At the ML-DFT-r2SCAN level, FeIr5Pt6 [Cmmm] shows a current spin polarisation P of 0 %.